formula & space group & method & elastic stiffness C66 [GPa] \\
\hline
TaFeCu3Ge7 & P4/mmm & ML-DFT (r2SCAN) & 65 \\